Estimated by a model fitted to DFT

Task: estimate the surrogate r2SCAN+rVV10 result for P4/mmm TiAl(110) on P-6m2 InSe(0001) (remark: this method failed a lab check: work of separation).
Answer: work per unit area to separate the interface into two free surfaces 1.21 J m⁻²

Task: estimate the surrogate r2SCAN+rVV10 result for the C54-type TiSi$_{2}$ (010)–Sr (111) interface (remark: this method has passed no lab check, and failed one on pairs that react).
Answer: reversible work per unit area to separate the interface into two free surfaces 1.84 J m⁻²